Estimated by a model fitted to DFT

| compound | symmetry | system | method | result |
|---|---|---|---|---|
| monoclinic HfO2 | P21/c | Cu on Hf's site next to Si on Hf's site | estimated DFT-HSE06 | binding energy (positive if they attract) (Cu_Hf(-2) + Si_Hf(0) → Cu_Hf–Si_Hf(-2)) 0.99 eV |
| HfZrO4 | Pc | Ca on Hf's site next to Y on Zr's site, an ordered alloy | estimated DFT-HSE06 | binding energy (positive if they attract) (Ca_Hf(0) + Y_Zr(0) → Ca_Hf–Y_Zr(0)) 0.62 eV |